# Predictions of a model fitted to DFT for materials that may not exist (not first-principles results)

ML-r2SCAN+rVV10 run on hafnium aluminum nitride (Hf3Al2N3) (Cmmm, #65) finished: shear modulus = 127 GPa